These notes report only estimates from a machine-learned model of what the named methods would give, not calculations or measurements. Some random noise has been added.

The short answer is that the ML-estimated HSE06 hybrid DFT binding energy of the complex (positive if bound) for neutral pair from neutral constituents for a vacancy of Zn next to Pt on Zn's site in wurtzite ZnO (P63mc) is about 2.60 eV.
For the complex formed by a germanium-on-tungsten substitution and the carbon interstitial in 2H-tungsten disulfide (No. 194), the Eb (neutral pair from neutral constituents, positive = bound) expected from ML-estimated HSE06 hybrid DFT is 2.15 eV.
We consider one Ag atom in an interstitial position at the junction of AuCu (relaxed from COD 9004223) and germanium(100) (remark: an idealized interface), for which the ML-estimated r2SCAN meta-GGA bulk-to-interface segregation energy is about -1.6 eV.
For a defect pair of a vacancy on the S sublattice and vanadium at an interstitial site in molybdenite (MoS2) (P63/mmc), the ML-estimated HSE06 hybrid DFT pair binding energy for neutral defects (energy released on pairing) is 1.8 eV.
Turning to Sn on a host lattice site at the buried interface of platinum digermanide-covered germanium(100) (remark: an idealized interface), the ML-estimated r2SCAN meta-GGA minimum segregation energy (interface minus semiconductor interior, at the most favourable site) amounts to -0.4 eV.
Q: What is the ML-estimated r2SCAN meta-GGA work of separation (relaxed, with the impurity staying on whichever surface gives the lower energy) for gold(111) bonded to Mo-terminated rhombohedral MoB2-structured molybdenum diboride (0001) with Ti at 9.1 atoms per nm² in between (remark: not checked against measurements)? A: about 3.7 J/m^2.
At the ML-estimated HSE06 hybrid DFT level, the interstitial-to-cluster binding energy for diamond-cubic germanium (Fd-3m, No. 227) containing one Fe atom in an interstitial position attached to a single BeV defect (remark: all defects neutral) is 3.20 eV.
The binding energy (positive if they attract) (between neutral defects) that ML-estimated HSE06 hybrid DFT assigns to Te(P)-Fe(i) in zinc-blende InP (F-43m) is 0.22 eV.
For reference, the ML-estimated HSE06 hybrid DFT association energy (isolated defects minus complex) for neutral pair from neutral constituents for a pair made of Hf in an interstitial position and a Bi-on-O substitution (Hf(i)–Bi(O)) in A-La2O3 is 3.42 eV.
